## Cs2CoO3 (No. 64), temp. 300 K
ML-r2SCAN results
monoisotopic lattice thermal conductivity: 1.19 W/m-K

## SrMgSi (No. 129), temp. 300 K
ML-r2SCAN results
monoisotopic lattice thermal conductivity: 5.2 W/m-K

## Y2SiO4(CN2) (No. 2), temp. 300 K
ML-r2SCAN results
monoisotopic lattice thermal conductivity: 3.3 W/m-K

## MgAl4As4Se (No. 160), temp. 300 K
ML-r2SCAN results
monoisotopic lattice thermal conductivity: 35 W/m-K

## Cs2Sn2O3 (No. 157), temp. 300 K
ML-r2SCAN results
monoisotopic lattice thermal conductivity: 1.56 W/m-K

## Zn3MnSe4 (No. 215), temperature: 300
ML-r2SCAN+rVV10 results
directionally averaged lattice thermal conductivity κ_l at 300 K for a monoisotopic composition (Peierls–Boltzmann equation, r2SCAN): 13.1 W/m-K

## BaSSe (No. 9), temp. 300 K
ML-r2SCAN+rVV10 results
monoisotopic lattice thermal conductivity: 1.21 W/m-K

## DyMnO3 (Pnma), at 300 K
ML-r2SCAN+U results
monoisotopic lattice thermal conductivity: 5.8 W/m-K

## C18H10FeN4 (No. 2), temp. 300 K
ML-r2SCAN results
monoisotopic lattice thermal conductivity: 3.4 W/m-K

## Mg14CdCoO16 (No. 123), temp. 300 K
ML-r2SCAN results
monoisotopic lattice thermal conductivity: 20.8 W/m-K

## Ti2OsIr2Ge2 (R3m), temperature: 300
ML-r2SCAN results
directionally averaged lattice thermal conductivity κ_l at 300 K for a monoisotopic composition (Peierls–Boltzmann equation, r2SCAN): 13.4 W/m-K

## AcAgTeSe (No. 164), temp. 300 K
ML-r2SCAN results
monoisotopic lattice thermal conductivity: 0.85 W/m-K